Estimated by a model fitted to DFT

Compound & Theory & Remark & Work of separation [J/m²] \\
\hline
CsAgO(101) deposited on PtS(110) & ML-r2SCAN+rVV10 & - & 1.02 \\
Al(110) deposited on LaCu2(0001) & ML-r2SCAN+rVV10 & - & 2.68 \\
AuZn(100) deposited on Sn(101) & ML-r2SCAN+rVV10 & - & 1.65 \\
TiRe(100) deposited on Nb3Ge(100) & ML-r2SCAN+rVV10 & - & 5.63 \\
Ba(110) on C-ended W2C(110) (ζ-Fe2N structure) & ML-r2SCAN+rVV10 & this method has passed no lab check, and failed one on pairs that react & 2.22 \\
Immm LiC(101) on I41/amd TbAsO4(100) & ML-r2SCAN+rVV10 & - & 0.63 \\
ReO3(110)–Pb(111) interface & ML-r2SCAN+rVV10 & this method has passed no lab check, and failed one on pairs that react & 0.52 \\
TiS3(001) deposited on LiNbO3(11-20) & ML-r2SCAN+rVV10 & - & 0.18 \\
Ti3O(0001) deposited on TbHg(111) & ML-r2SCAN+rVV10 & - & 3.21 \\
Zr2Ni(110) deposited on Sr2Ge(100) & ML-r2SCAN+rVV10 & this method failed a lab check: work of separation & 1.83 \\
Sb(01-15) deposited on Sm2O2S(0001) & ML-r2SCAN+rVV10 & this method failed a lab check: work of separation & 0.3 \\
NaF(100) deposited on Ga3PO7(11-20) & ML-r2SCAN+rVV10 & - & 1 \\
Pm-3m HoRh(110) on P42/mnm TiO2(110) & ML-r2SCAN+rVV10 & this method failed a lab check: work of separation & 2.14 \\
CuZn(110) on Nb-ended Nb2AlC(0001) (211 MAX structure) & ML-r2SCAN+rVV10 & this method has passed no lab check, and failed one on pairs that react & 4 \\
Mo(110) on MoSi2(001) (molybdenum disilicide structure) & ML-r2SCAN+rVV10 & this method has passed no lab check, and failed one on pairs that react & 4.68 \\
HfSiO4(101) deposited on Li3Sb(110) & ML-r2SCAN+rVV10 & - & 1.55 \\
Rh(110) deposited on Nb3Te(111) & ML-r2SCAN+rVV10 & - & 5.73 \\
Al(111) deposited on AlF3(10-11) & ML-r2SCAN+rVV10 & this method failed a lab check: work of separation & 0.58 \\
Mo(100) deposited on Zn(10-10) & ML-r2SCAN+rVV10 & - & 3.56 \\
TiSi2(111) (Fddd) deposited on La2BiO2(101) & ML-r2SCAN+rVV10 & - & 1.21 \\
Bi(0001) deposited on RuO2(100) & ML-r2SCAN+rVV10 & - & 0.63 \\
Hf5Te4(110) deposited on TbMg(100) & ML-r2SCAN+rVV10 & - & 1.85 \\
MgPd(110) deposited on Mo2C(111) & ML-r2SCAN+rVV10 & - & 2.91 \\
Imm2 SrSi6N8(010) on R-3m RbDyO2(10-14) & ML-r2SCAN+rVV10 & - & 1.38 \\